Estimated by a model fitted to DFT

| Crystal | Theory | Remark | Work of separation [J/m²] |
|---|---|---|---|
| Cmcm V2B3(010) on P-3m1 Sb2Te(0001) | ML-predicted r²SCAN+rVV10 | - | 2.23 |
| Pm-3m TiIr3(110) on Im-3m W(111) | ML-predicted r²SCAN+rVV10 | - | 6.52 |
| film of cubic BaSnO3(100) on chalcopyrite MgGeP2(001) | ML-predicted r²SCAN+rVV10 | - | 1.77 |
| Fd-3m TiW(110) [bcc (110)] on Pmmm KAuO2(011) | ML-predicted r²SCAN+rVV10 | this method failed a lab check: work of separation | 4.47 |